All values below are estimates from a machine-learned model of what the named method would give, not calculations or measurements. Some random noise has been added.

In the ML-estimated r2SCAN+rVV10 description of Cu(111) deposited over Ti at an areal density of 10.8 nm^-2 on B-ended TaB2(0001) (aluminium diboride structure) (remark: this method has passed no lab check, and failed one on pairs that react), the work of separation is 4.1 J/m².
We report the ML-estimated r2SCAN separation energy per unit area (after relaxation, impurity kept on the side that minimizes the energy) for an interface holding P at a dose of 4.4e14 cm^-2 between Al(001) and orthorhombic perovskite-type LaScO3(100) (remark: not checked against measurements) as 1.1 J/m².
Our ML-estimated r2SCAN+rVV10 estimate of the relaxed work of separation (cost per unit area of detaching the film, with the impurity on the more favourable face) for the Ru(0001)-on-Zr-ended CaZrO3(010) (orthorhombic perovskite structure) interface carrying 7.3 atoms/nm² of S (remark: this method failed a lab check: a work of adhesion's change between two substrates) is 0.7 J/m².
For the separation energy per unit area (after relaxation, impurity kept on the side that minimizes the energy) for the interface between Pb(111) and Hf-ended HfB2(0001) (aluminium diboride structure) containing 0.43 ML of O (remark: not checked against measurements), the ML-estimated r2SCAN value is 1.1 J/m².
Using ML-estimated r2SCAN+rVV10, we find that the interfacial work of separation (both surfaces relaxed, impurity retained by the one that binds it more strongly) for Au(001) on rock salt-type TiN(001) with 6.2e14 atoms/cm² of F trapped beneath the film (remark: this method has passed no lab check, and failed one on pairs that react) is 0.45 J/m2.
The value we adopt for the ML-estimated r2SCAN+rVV10 relaxed separation work (lower of the values for leaving the impurity on the film or on the substrate) of Cu(111) on TiN(001) (rock salt structure) with S at 5.6 atoms per nm² where the two meet (remark: this method has passed no lab check, and failed one on pairs that react) is 1.5 J/m².
[ML-estimated r2SCAN+rVV10] The relaxed adhesion energy (work per area to split the interface, minimized over which surface keeps the impurity) for the CuAu(101)/CrB-type TaB(111) interface with an amount of C equivalent to 0.88 ML (remark: this method has passed no lab check, and failed one on pairs that react) is 1.5 J/m2.
When Al2O3(11-20) (corundum structure) covered first with B at 5.6 atoms per nm² and then with Ta(110) (remark: this method failed a lab check: a work of adhesion's change between two substrates) is treated with ML-estimated r2SCAN+rVV10, the interfacial work of separation is about 2.0 J/m².
[ML-estimated r2SCAN] The work of separation (relaxed, with the impurity staying on whichever surface gives the lower energy) for an interface holding C at a dose of 6.4e14 cm^-2 between Pt(111) and SnO2(101) (rutile structure) (remark: not checked against measurements) is 1.3 J/m2.
The ML-estimated r2SCAN prediction for the interfacial work of separation (both surfaces relaxed, impurity retained by the one that binds it more strongly) of Pd(111)/α-cristobalite-type SiO2(101) with 3/4 ML of O between film and substrate (remark: not checked against measurements) is 0.1 J/m2.
The ML-estimated r2SCAN relaxed work of adhesion for the Tl(0001)/MoB2(01-12) (rhombohedral MoB2 structure) interface after the addition of 3.9e14 atoms/cm² of B (remark: not checked against measurements) is 1.32 J/m2.
Using ML-estimated r2SCAN+rVV10, we find that the work of separation (relaxed separated slabs minus the joined interface, per unit area, with the impurity on its preferred side) for the interface between Ir(001) and ZnO(10-10) (wurtzite structure) containing 11.9 atoms/nm² of Si (remark: this method failed a lab check: a work of adhesion's change between two substrates) is 2.4 J/m².
The work of separation (relaxed separated slabs minus the joined interface, per unit area, with the impurity on its preferred side) for the TiN(001)/rock salt-type HfC(001) interface after the addition of 1/2 ML of Mn (remark: not checked against measurements), according to ML-estimated r2SCAN, is 3.3 J/m2.
When MoB2(10-14) (rhombohedral MoB2 structure) coated with Sn(100), with B at a coverage of 0.80 ML at the boundary (remark: not checked against measurements) is treated with ML-estimated r2SCAN, the work of adhesion (energy per area to part the interface into relaxed surfaces, leaving the impurity where the energy is lower) is 1.43 J/m².
The ML-estimated r2SCAN number for the relaxed work of separation (cost per unit area of detaching the film, with the impurity on the more favourable face) of Co(0001) on BaO(001) (rock salt structure) with Cl at a coverage of 1/2 ML where the two meet (remark: not checked against measurements) is 0.5 J/m2.
As for K(110) deposited over a sheet density of 5.7e14 O atoms per cm² on FeB-type TiSi(001) (remark: not checked against measurements), the work of separation (relaxed, with the impurity staying on whichever surface gives the lower energy) with ML-estimated r2SCAN comes out at 1.3 J/m2.
Next is the In(101)-on-TiO2-ended SrTiO3(001) (cubic perovskite structure) interface carrying 4.0e14 atoms/cm² of N (remark: not checked against measurements), where ML-estimated r2SCAN puts the relaxed film-substrate work of separation at about 0.91 J/m2.
In this work, the work of separation after relaxation for the interface between Zn(0001) and Ga2O3(100) (β-gallia structure) containing Ti at an areal density of 8.5 nm^-2 (remark: this method failed a lab check: a work of adhesion's change between two substrates) at the ML-estimated r2SCAN+rVV10 level is 1.9 J/m2.
